# Neural-network predictions for known or invented materials

ML-r2SCAN run on PuNi3-type GdCo3 finished: TD = 253 K
ML-r2SCAN+U run on Ti6O7 [P-1] finished: TD = 700 K
ML-r2SCAN run on Nd2Y4C2S3 [I4/m] finished: TD = 402 K
ML-r2SCAN run on Hf3Cu2RhIn3 [P-62m] finished: TD = 287 K
ML-r2SCAN run on GdZr4Sc4Zn2Fe2 [I4/mmm] finished: TD = 312 K
ML-r2SCAN run on TaAuBi [Pnma] finished: TD = 159 K
ML-r2SCAN run on Mg2AuIn [P4/mmm] finished: TD = 192 K
ML-r2SCAN run on C10H12O2 [P-1] finished: TD = 363 K
ML-r2SCAN run on Ti5P6Al [Immm] finished: TD = 627 K
ML-r2SCAN run on LaNbO4 (lanthanum niobate) [P2/c] finished: TD = 438 K
ML-r2SCAN run on LiLa5Si4ON10 [P1] finished: TD = 501 K
ML-r2SCAN run on Bi3WO7 [P2_1/m] finished: TD = 298 K
ML-r2SCAN run on Mg3Ni4Ge [P4/mbm] finished: TD = 384 K
ML-r2SCAN run on MgNb4Ir5 [P4/mmm] finished: TD = 340 K
ML-r2SCAN+rVV10 run on Mg10Zn5Te3O12 [P3m1] finished: TD = 496 K
ML-r2SCAN+rVV10 run on Ca5LaS6 [C2/m] finished: TD = 424 K
ML-r2SCAN run on LaCu2Zn2 [I4/mmm] finished: TD = 200 K
ML-r2SCAN run on RhPtAl2 [P4/mmm] finished: TD = 348 K
ML-r2SCAN run on Ca4Ge8Pd3Pt9 [C2221] finished: TD = 248 K
ML-r2SCAN run on Mg8In4IrW3 [C2/m] finished: TD = 287 K
ML-r2SCAN run on YBi2TaO7 [R3m] finished: TD = 351 K
ML-r2SCAN run on In4FeNiAs2P8 [R-3] finished: TD = 360 K
ML-r2SCAN run on ZnMo6S8 [R-3] finished: TD = 263 K
ML-r2SCAN run on Pr9V2Ni [Aea2] finished: TD = 164 K
ML-r2SCAN run on La8GaRh5 [I-4] finished: TD = 154 K
ML-r2SCAN run on SrBa2Mn6Ge6 [I4/mmm] finished: TD = 305 K
ML-r2SCAN run on La8Zn4InAg [Pmmm] finished: TD = 193 K
ML-r2SCAN run on MnRh2Ir5 [I4/mmm] finished: TD = 435 K
ML-r2SCAN run on Ra3Mg3MnB8Pt [Immm] finished: TD = 339 K
ML-r2SCAN run on CaAgIn5 [P4/mmm] finished: TD = 170 K
ML-r2SCAN run on Sc12Cu8Ag9Pt3 [Amm2] finished: TD = 280 K
ML-r2SCAN run on Cu2AuSn4 [R-3m] finished: TD = 213 K